Surrogate-model predictions.

When Nb3In7Ge7Te16 in #216 is calculated with ML-r2SCAN+rVV10, from the Fermi surface, the mean plasma energy ħω_p is 0.66 eV.
When Ba26TmO26N in #225 is calculated with ML-r2SCAN and HSE06, the high-frequency dielectric constant ε_∞ is 3.75.